Neural-network predictions

Bi$_2$OS$_2$ in R$\bar{3}$m, no. 166 by ML-r2SCAN+rVV10 and r2SCAN -> electron polaron coupling constant α 0.95
Ra7Br2F12 in Pc by ML-r2SCAN -> electron polaron coupling constant α 3.9